## a-HfSiO₄–crystalline NbZrN₂ interface
ML-r2SCAN results
remark: a learned potential made the glass; this method failed a lab check
effective work function of the metal on the dielectric: 4.13 eV

## TiTe on diamond(111)
ML-r2SCAN results
energy per unit interface area: 2.76 J/m^2

## YGa₂(0001)/Ca₂PI(0001) interface
ML-r2SCAN+rVV10 with HSE06 band edges results
remark: this method failed a lab check
electron Schottky barrier: 0.76 eV

## Nb [Im-3m], dilute Sn solute
ML-r2SCAN results
enthalpy of dissolution of the solute from its elemental form: -0.80 eV

## RhAl₂ScLa [I4, #79]
ML-r2SCAN results
bulk elastic modulus: 80 GPa

## CrMo₄V₅ [P4/mmm, #123]
ML-r2SCAN results
E_form: -0.08 eV atom⁻¹

## a-ZrTiLaON (17 at.% Zr, 16.2 at.% Ti, 3.7 at.% La, 45.4 at.% O and 17.7 at.% N)
ML-r2SCAN+rVV10 results
remark: a learned potential made the glass
elastic modulus: 138 GPa

## PaLa₁₁K₂Se₁₂S₈ [R3m, #160]
ML-r2SCAN+rVV10 results
bulk elastic modulus: 39.1 GPa

## amorphous yttrium silicon aluminum lanthanum oxide (Si/(Y+Si+Al+La) = 0.27, Al/(Y+Si+Al+La) = 0.23, La/(Y+Si+Al+La) = 0.16)
ML-r2SCAN results
remark: a learned potential made the glass
estimated Eg including tail states: 4.44 eV

## SnCuAc₃Se₇ [P6₃, #173]
ML-GW (G0W0@r2SCAN) results
estimated band gap Eg: 2.30 eV

## ordered PrMg₂Sn₀.₅Ge₁.₅ [P4̄m2, #115]
ML-r2SCAN results
unscreened plasma frequency: 4.16 eV

## Li(100) on an AgScO₂(011̄2) substrate
ML-r2SCAN+rVV10 results
remark: this method failed a lab check
work of separation: 1.77 J/m^2